# Approximate values from a learned model for possibly hypothetical materials (not simulated directly)

We ran ML-r2SCAN+rVV10 with HSE06 band edges on NiAl(110) on CaF2(110) (fluorite structure) and found that its n-type Schottky barrier is 3.53 eV. When a native O interstitial (O$_{\mathrm{i}}$) in Zn$_2$TiO$_4$ (zinc orthotitanate) [No. 12] (in the growth that favours it most) is calculated with ML-r2SCAN with HSE06 band edges (remark: further charges may be stable), the midgap formation energy is 2.43 eV.